Task: estimate the ML-r²SCAN result for Ga3Ir2Ru3 in P-62m, hexagonal.
Answer: DOS at EF 0.682 per eV per atom

Q: What does ML-r2SCAN+rVV10 give for Ca4VTc2O14 in P42/mnm?
A: The estimated direct gap Eg,dir with spin-orbit coupling included is 0.79 eV.